Machine-learning estimates, not calculations

{"compound": "m-HfO2", "system": "nearest-neighbor pair of interstitial Cu and a V_O vacancy", "method": "ML-predicted HSE06", "binding energy (positive if they attract) (between neutral defects) [eV]": 1.71}
{"compound": "SiC", "space_group": "P63mc", "system": "0 state of the Mn_Si-V_Si pair, 4H", "method": "estimated r2SCAN", "long-range migration barrier [eV]": 4.58}